Estimates for ideal, clean interfaces

| formula | theory | ideal work of separation [J/m^2] |
|---|---|---|
| P6/mmm SrPd5(10-10) on P63/mmc ZrNi3(0001) | ML-predicted r2SCAN+rVV10 | 3.95 |